At the ML-r2SCAN+rVV10 level, a-Ba0.74La0.26OxNy (N/(N+O) = 0.5) (remark: a learned potential made the glass) shows a formation energy E_f of -1.88 eV per atom.
According to ML-r2SCAN+rVV10 with HSE06 band edges, Hf on Ba's site in Ba3TiS5 [I4/mcm] (in the growth that favours it most) (remark: further charges may be stable) has a formation energy for E_F in the middle of the band gap of 1.59 eV.
At the ML-r2SCAN+rVV10 level, Co3In3N4 [Pmn21] shows a predicted energy band gap of 0.00 eV.
According to ML-r2SCAN with HSE06 band edges, a calcium disilicide contact on cadmium selenide (10-10) (remark: this method failed a lab check) has an n-type barrier height of -0.43 eV.
At the ML-HSE06+SOC level, GaAs0.3125P0.6875/GaAs0.6875P0.3125 on GaAs(001) (remark: this method failed a lab check) shows an E_v(GaAs0.3125P0.6875) - E_v(GaAs0.6875P0.3125) of -0.09 eV.
At the ML-r2SCAN+rVV10 with HSE06 band edges level, Pmn21 Ag3AsS4(110) on I41/amd BaCu2S2(001) shows an E_v(Ag3AsS4) - E_v(BaCu2S2) of -0.49 eV.
At the ML-r2SCAN level, Na2Li2Zn2Ga2PtO9 [P2_1/c, no. 14] shows an effective mass of a hole (m*_h) of 3.08 m_0.
At the ML-r2SCAN with HSE06 band edges level, PtSn2 on GaAs(110) (remark: this method failed a lab check) shows an n-type barrier height of 0.77 eV.